Calculated results with some random noise added

polar orthorhombic hafnium oxide in No. 29, N–F complex (N_O–F_O)
functional: approximate HSE06
transition level above valence band (0/-2): 5.32 eV